{"compound": "P63/mmc MgMoN2(10-10)/P42/mnm TiO2(101) stack, coincidence cell 2", "method": "ML-r²SCAN+rVV10", "remark": "this method failed a lab check", "W_sep [J m-2]": 1.59}
{"compound": "Fd-3m MgAl2O4(100)/C2/m In2Ge2O7(110) stack", "method": "ML-r²SCAN+rVV10", "remark": "this method failed a lab check", "W_sep [J m-2]": 2.27}